MoP$_{2}$ (No. 36) | ML-r2SCAN | CIELAB lightness L* 74.4
PbLaSn2SiP3S12 (P1) | ML-r2SCAN | frequency of the most intense IR-active phonon 548 cm-1